Estimated by a model fitted to DFT

{"compound": "SiC", "space_group": "F-43m", "system": "diffusing F interstitials in charge state +1, 3C", "method": "surrogate r2SCAN", "diffusion barrier [eV]": 2.35}